Machine-learning estimates for real and hypothetical materials (not simulated directly)

CaMoO4(112) [I41/a] with a CuI(110) [F-43m] overlayer | ML-r²SCAN+rVV10 with HSE06 band edges | valence band offset (CuI relative to CaMoO4): 3.31 eV
Zr5Si3 on 6H-SiC(0001) | ML-r²SCAN with HSE06 band edges (remark: this method failed a lab check) | electron barrier height: 0.78 eV
(0001) trigonal FeAmTeO6 surface (P-31c), from the bulk band edges | ML-hybrid DFT (HSE06) | VBM depth below vacuum: 6.77 eV
(001) orthorhombic KCdBr3 surface (Pnma), from the bulk band edges | ML-r²SCAN+rVV10 | VBM depth below vacuum: 7.06 eV
Ag(001) deposited on Ca-terminated CaSnO3(010) | ML-r²SCAN+rVV10 with HSE06 band edges | electron barrier height: 0.95 eV
Ba3Hf on amorphous ZrO2 | ML-DFT (r2SCAN) (remark: a learned potential made the glass) | W_sep (unrelaxed): 3.09 J m-2
(101) orthorhombic Re2Cu3Ge5 surface (Ibam) | an ML model of the study of adsorption in HSE06 (starting from r²SCAN's structures) | ΔE_ads(CO) at the HSE06 level: -1.80 eV
(111) cubic Ba2PdAu surface (Fm-3m) | ML-DFT (r2SCAN) | E_vac − E_F: 2.24 eV